ML-r2SCAN+rVV10 predicts that chromium (110)/sodium fluoride (001) (rock salt structure) (remark: this method failed a lab check) has a work of separation of 0.40 J/m². ML-r2SCAN meta-GGA gives a ruthenium aluminide contact to β-Ga₂O₃ (2̄01) an interface energy of -0.54 J/m². ML-r2SCAN+rVV10 gives Cu₃In₂₀HfSe₃₂ [Cm, monoclinic] an estimated band gap of 0.00 eV. ML-r2SCAN meta-GGA predicts that a (100)-oriented K₄NaGaV₄O₁₄ surface [P4̄, tetragonal] has an ionization energy of 5.89 eV. ML-r2SCAN+rVV10 predicts that Mg8Al3TlSbAs3O24 [P21/c] has a mean electron mass of 0.46 m_e. an ML model of a dielectric-dependent hybrid+SOC predicts that β-Ga2O3/β-Al1.5Ga0.5O3 on β-Ga2O3(010) (remark: this method failed a lab check) has an electron barrier from the first layer into the second of 1.46 eV. ML-r2SCAN+rVV10 predicts that a-Ge–Sb–S (19 at.% Ge, 9 at.% Sb and 72 at.% S) (remark: a learned potential made the glass) has a density of 2.84 g/cm³. ML-r2SCAN with HSE06 band edges gives La on Ba's site in BaGa2Si2O8 [C2/c] (in the growth that favours it most) (remark: further charges may be stable) a formation energy with Fermi level in mid gap of -0.28 eV. ML-r2SCAN+rVV10 with HSE06 band edges gives strontium (111)/gallium nitride (112̄0) (wurtzite structure) an electron barrier of 1.04 eV. ML-r2SCAN+rVV10 predicts that a-Ga-In-O (cation ratio Ga:In = 55:45) (remark: a learned potential made the glass) has a Young's modulus of 113 GPa. ML-r2SCAN+rVV10 predicts that amorphous La50Co20Sc18Pt12 oxide (remark: a learned potential made the glass) has a density of 6.14 g/cm³. ML-r2SCAN with HSE06 band edges predicts that a Ru₂B₃ contact to germanium (001) (remark: this method failed a lab check) has an electron barrier of 0.56 eV. an ML model of a learned potential predicts that amorphous tantalum silicon aluminum oxynitride (Ta₀.₄₈Si₀.₃₈Al₀.₁₄O₁.₀₈₅N₀.₇₂₃) has a density of 5.51 g/cm³. ML-r2SCAN with hybrid band edges gives Ga₀.₆Zr₀.₄O₁.₇ on gallium nitride (remark: a learned potential made the glass; this method failed a lab check) an electron barrier of 1.10 eV. ML-r2SCAN+rVV10 gives rhodium (111)/pentatungsten trisilicide (101) (W5Si3 structure) (remark: this method failed a lab check) a work of separation of 5.04 J/m². ML-r2SCAN meta-GGA predicts that Sr₂Al₃Si [R3̄m, rhombohedral] has a mean linear thermal expansion at 300 K of 15.9 ppm/K. ML-HSE06 hybrid DFT gives W at the Ta position in ScTaO₄ (scandium orthotantalate) [Pnc2, orthorhombic] (remark: further charges may be stable) a transition level above valence band (+1/0) of 3.67 eV. ML-HSE06 hybrid DFT predicts that Al on Ti's site in CaTi2O5 [Pbam] (remark: further charges may be stable) has a transition level above valence band (0/-1) of 0.92 eV. ML-HSE06 hybrid DFT predicts that a (1̄11)-oriented Tl₃SbS₄ surface [P1̄, triclinic] (from the bulk band edges) has an ionization energy of 5.49 eV. ML-r2SCAN meta-GGA gives a dilute P impurity in Cu (copper) [Fm3̄m, cubic] a heat of solution from its element of 0.19 eV. ML-r2SCAN meta-GGA gives FrPt(SeO4)2 [P-1] a mean electron mass of 6.6 m_e. an ML model of a learned potential predicts that a-Ga–Ge–Te (37 at.% Ga, 13 at.% Ge and 50 at.% Te) has a density of 5.09 g/cm³. ML-r2SCAN+rVV10 with HSE06 band edges gives a film of Pnma PbBi₂S₄ (001) on P6₃/mmc indium monoselenide (0001) a valence offset (film less substrate) of -0.27 eV. ML-HSE06 on a learned potential's paths predicts that migration of the Ca vacancy in CaGeOSe₂ [P2₁2₁2₁, orthorhombic] (ion charge: 2, path: the easiest) has a migration barrier of 0.78 eV. ML-r2SCAN meta-GGA predicts that RbNaZnGe3S5 [R-3m] has an electronic permittivity by r2SCAN of 6.47. ML-r2SCAN with HSE06 band edges gives F at the S position in Ge₃Ir₂S₃ [R3̄, rhombohedral] (in the growth environment that most promotes this defect) (remark: further charges may be stable) a formation energy with Fermi level in mid gap of 1.91 eV. ML-r2SCAN+rVV10 predicts that P6₃/mmc molybdenum diselenide (0001) covered by Pm3̄m rubidium auride oxide (110) (remark: this method failed a lab check) has a work of separation of 0.34 J/m². ML-r2SCAN meta-GGA gives the (010) surface of Hf₂O(PO₄)₂ (hafnium oxyphosphate) [P1̄, triclinic] (from the bulk band edges) an ionization energy of 8.21 eV. ML-r2SCAN meta-GGA predicts that Ho₈Ge₃Se₄S [R3̄m, rhombohedral] has a bulk modulus of 80 GPa. ML-r2SCAN+rVV10 gives a-Hf₀.₄₈Al₀.₂₉Si₀.₂₃Ox (remark: a learned potential made the glass) a Young's modulus of 126 GPa. ML-r2SCAN meta-GGA predicts that Bi2CuMnS5 [Cmc21] has an estimated band gap of 0.00 eV. ML-r2SCAN+rVV10 with HSE06 band edges gives nickel monoaluminide (110)/titanium dioxide (110) (brookite structure) an electron barrier of 0.31 eV.